Estimates, from a fitted model

# ML-estimated enthalpy of formation [eV/atom]; ML-estimated thermal conductivity [W/(m K)]; ML-estimated bulk modulus K [GPa]
Se0.8P0.2, -0.07, 1.67, 14
Ni3SeO6, -1.2, 5.7, 150
Mg2Ce3Se2S6, -2.0, 1.70, 63
AgIn2ClO3, -1.5, 2.81, 90
GdHSe, -1.6, 3.33, 80
TmLiS2 (Fm-3m), -2.1, 3.24, 54
Nd2Ag2Cl2O9, -1.4, 0.89, 58
Zr0.5Ta0.5Br3.1, -1.3, 0.93, 13